compound	functional	remark	density [g/cc]
melt-quenched amorphous Nb$_{0.65}$Si$_{0.35}$O$_{2.33}$	ML-r2SCAN+rVV10	a learned potential made the glass	3.46
melt-quenched amorphous Ge$_{0.31}$Se$_{0.27}$Sb$_{0.26}$Sn$_{0.16}$	ML-r2SCAN+rVV10	a learned potential made the glass	5.59
melt-quenched amorphous Ge$_{0.44}$Se$_{0.24}$Sb$_{0.2}$S$_{0.12}$	ML-r2SCAN+rVV10	a learned potential made the glass	4.92
melt-quenched amorphous aluminum lanthanum oxynitride (La/(Al+La) = 0.18, N/(N+O) = 0.48)	ML-r2SCAN+rVV10	a learned potential made the glass	3.93
melt-quenched amorphous Al$_{0.74}$B$_{0.14}$Ge$_{0.12}$O$_{1.56}$	ML-r2SCAN+rVV10	a learned potential made the glass	3.29
a-Co$_{0.83}$B$_{0.12}$Mo$_{0.05}$	ML-DFT-r2SCAN	a learned potential made the glass	8.72
amorphous In36Zn29Sb22Mg13 oxide	ML-r2SCAN+rVV10	a learned potential made the glass	6.06
melt-quenched amorphous Y$_{0.54}$Mg$_{0.22}$Ti$_{0.15}$B$_{0.09}$O$_{1.47}$	ML-r2SCAN+rVV10	a learned potential made the glass	4.47
amorphous Ga50Bi44P6	ML-DFT-r2SCAN	a learned potential made the glass	7.20
melt-quenched amorphous Hf$_{0.38}$Ta$_{0.37}$Al$_{0.25}$O$_{2.06}$	ML-r2SCAN+rVV10	a learned potential made the glass	7.59
melt-quenched amorphous B$_{0.78}$Nb$_{0.12}$K$_{0.1}$	ML-DFT-r2SCAN	a learned potential made the glass	4.42
melt-quenched amorphous silicon zirconium oxynitride (Zr/(Si+Zr) = 0.31, N/(N+O) = 0.48)	ML-r2SCAN+rVV10	a learned potential made the glass	3.68
melt-quenched amorphous Te$_{0.78}$Sb$_{0.22}$	ML-r2SCAN+rVV10	a learned potential made the glass	5.88
amorphous Ta57Nb27Bi16 oxide	ML-r2SCAN+rVV10	a learned potential made the glass	6.81
melt-quenched amorphous Ge$_{0.61}$Al$_{0.36}$Y$_{0.03}$O$_{1.8}$	ML-r2SCAN+rVV10	a learned potential made the glass	3.85
a-Co$_{0.43}$Fe$_{0.26}$W$_{0.18}$Y$_{0.13}$	ML-DFT-r2SCAN	a learned potential made the glass	9.71